| compound | symmetry | case | method | remark | transition level ε(+/0) measured down from the CBM [eV] |
|---|---|---|---|---|---|
| cubic GaN | No. 225 | point defect Vac<sub>N</sub> | ML-r2SCAN with HSE06 band edges | further charges may be stable | 0.00 |